Surrogate-model predictions for materials that may not exist (not calculations):

ML-r2SCAN meta-GGA gives LiCl2S4 (space group #164) a predicted band gap of 0.23 eV. ML-r2SCAN meta-GGA predicts that Bi2HoO4I (space group #123) has an electron effective mass of 0.241 electron masses. ML-HSE06 hybrid DFT gives Hf4Ge3PtO16 (space group #111) a predicted band gap of 3.97 eV. ML-r2SCAN+rVV10 gives Ti2ZrHfSe8 (space group #156) a shear modulus of 22.5 GPa. ML-r2SCAN meta-GGA gives a neutral Fe vacancy in VFe2Co (space group P4/mmm) (Fe-rich) a formation energy of 2.08 eV. ML-r2SCAN+rVV10 predicts that a neutral missing sulfur atom in MgS (magnesium sulfide) (space group #186) (sulfur-rich environment) has a formation energy of 4.87 eV. ML-r2SCAN meta-GGA gives the Pd3Be–amorphous alumina interface, interfacial oxygen 7 nm⁻² (remark: a learned potential made the glass; this method failed a lab check) an effective work function of 6.00 eV. ML-r2SCAN+rVV10 gives amorphous Ga39Hf31Sn30 oxide (remark: a learned potential made the glass) a formation energy of -2.46 eV/atom. ML-r2SCAN+rVV10 with HSE06 band edges predicts that sodium octafluoroprotactinate(V) (110) [I4/mmm] covered by silver zinc tin sulfide (103) [I-42m] has a valence offset (film less substrate) of 4.37 eV. ML-r2SCAN+rVV10 gives osmium(0001)/hafnium germanate (001) (remark: this method failed a lab check) a work of separation of 1.61 J/m². an ML model of a dielectric-dependent hybrid with spin–orbit coupling gives the junction between β-In0.5Ga1.5O3 and β-Al0.75Ga1.25O3, coherently strained to (−201)-oriented β-AlIn0.25Ga0.75O3 (remark: this method failed a lab check) an electron barrier from the first layer into the second of 0.78 eV. ML-r2SCAN+rVV10 predicts that the CdSrFr2At6 (110) surface (space group #87) has an ionization energy of 5.51 eV.